Q: What does ML-r2SCAN give for the (001) surface of BaAg2Te2 (space group Pnma)?
A: The IP is 4.34 eV.

Q: What does ML-r²SCAN+rVV10 with HSE06 band edges give for HfTe2/1L SnO (remark: this method failed a lab check)?
A: The ΦBn is 2.63 eV.